Machine-learning estimates for materials that may not exist (not simulated directly):

| crystal | space group | theory | ε″ (interband, 0.75 eV) |
|---|---|---|---|
| Y2Zn9Al16 | Immm | ML-r2SCAN | 120 |
| ScMgPt | Cmcm | ML-r2SCAN | 39.5 |
| monoclinic Zn16CuAgTe4 | C2/m, no. 12 | ML-r2SCAN | 49.4 |
| SrCa3Si6PdRh3 | C2/m | ML-r2SCAN | 38.7 |